Machine-learning estimates, not calculations

Formula	Symmetry	Case	Method	Remark	Result
monoclinic ZrO2	-	sodium-niobium pair (Na_i–Nb_Zr)	ML-predicted HSE06 hybrid DFT	shallow levels aren't counted	(2+/+) charge transition level below the CBM 1.64 eV
sapphire (Al2O3)	-	lithium-tantalum pair (Li_i–Ta_Al)	ML-HSE06 hybrid DFT	shallow levels aren't counted	(2-/3-) charge transition level below the CBM 0.15 eV
quartz (SiO2)	P3221	sodium-fluorine pair (Na_i–F_i)	ML-HSE06 hybrid DFT	shallow levels aren't counted	(+/0) charge transition level below the CBM 6.89 eV
bixbyite In2O3	-	carbon-tin pair (C_i–Sn_In)	estimated HSE06 hybrid DFT	shallow levels aren't counted	(3+/+) charge transition level below the CBM 0.5 eV
InGaZnO4	P2/m	phosphorus-gallium pair (PGa–GaZn), ordered alloy structure	estimated HSE06 hybrid DFT	shallow levels aren't counted	(3+/+) charge transition level below the CBM 0.47 eV
baddeleyite-type HfO2	-	tantalum-beryllium pair (TaHf–BeHf)	estimated HSE06 hybrid DFT	shallow levels aren't counted	(-/2-) charge transition level below the CBM 0.63 eV
monoclinic Ga2O3	-	chromium-titanium pair (Cr_i–Ti_Ga)	ML-HSE06 hybrid DFT	shallow levels aren't counted	(4+/3+) charge transition level below the CBM 3.2 eV
zinc-blende Si0.5Ge0.5	F-43m	vacancy-sulfur pair (VSi–SGe), ordered alloy structure	surrogate HSE06 hybrid DFT	shallow levels aren't counted	(-/2-) charge transition level below the CBM 0.18 eV
ordered Hf0.5Zr0.5O2	Pc	lithium-zinc pair (Li_i–Zn_Zr), ordered alloy structure	ML-predicted HSE06 hybrid DFT	shallow levels aren't counted	(2+/+) charge transition level below the CBM 5.18 eV
zinc-blende GaP	F-43m	iron-beryllium pair (FeGa–BeGa)	surrogate HSE06 hybrid DFT	shallow levels aren't counted	(-/2-) charge transition level below the CBM 1.01 eV
Si-I	-	magnesium-germanium pair (MgSi–GeSi)	ML-HSE06 hybrid DFT	shallow levels aren't counted	(0/-) charge transition level below the CBM 0.64 eV
diamond-cubic Ge	Fd-3m	As on Ge's site next to Nb on Ge's site	surrogate HSE06 hybrid DFT	shallow levels aren't counted	(2+/0) charge transition level below the CBM 0.48 eV
BN	F-43m	manganese-copper pair (Mn_i–Cu_i)	ML-HSE06 hybrid DFT	shallow levels aren't counted	(4+/3+) charge transition level below the CBM 5.39 eV
ZrSiO4	I41/amd	C on Si's site next to interstitial Zr	ML-estimated HSE06 hybrid DFT	shallow levels aren't counted	(4+/2+) charge transition level below the CBM 3.3 eV
α-CaF2	-	titanium-lanthanum pair (TiCa–LaCa)	ML-predicted HSE06 hybrid DFT	shallow levels aren't counted	(2+/+) charge transition level below the CBM 3.49 eV
zinc-blende AlAs	F-43m	fluorine-chlorine pair (F_i–Cl_i)	estimated HSE06 hybrid DFT	shallow levels aren't counted	(2+/0) charge transition level below the CBM 1.91 eV
A-type La2O3	-	magnesium-carbon pair (MgLa–CO)	ML-estimated HSE06 hybrid DFT	shallow levels aren't counted	(-/2-) charge transition level below the CBM 1.78 eV
hafnon (HfSiO4)	-	tin-silicon pair (SnHf–SiHf)	ML-predicted HSE06 hybrid DFT	shallow levels aren't counted	(3-/4-) charge transition level below the CBM 1.17 eV